# Learned estimates of DFT results for real and hypothetical materials

We ran ML-r²SCAN on amorphous Ta62Zr23P15 oxide (remark: a learned potential made the glass) and found that its DC dielectric constant is 16.0.

When Nb3Zn(100) (space group #223) is calculated with ML-r²SCAN, the work function is 3.96 eV.